These calculated values have been blurred a little, so none is exact

Within approximate HSE06, a complex of a V_Hf vacancy and a H_i interstitial in HfO2 [Pca21] (remark: the host may rearrange around v_Hf–H_i(0); the host may rearrange around v_Hf(-1); v_Hf can rearrange into a lower defect) is found to have a fixed-charge binding energy (q = 0) of 1.37 eV.
The first-neighbour pair formed by the N-on-O substitution and Li on the Ga sublattice in beta-Ga2O3 was studied in approximate HSE06, where its charge-conserving binding energy for Li_Ga(-2) + N_O(0) → Li_Ga–N_O(-2) equals -0.12 eV.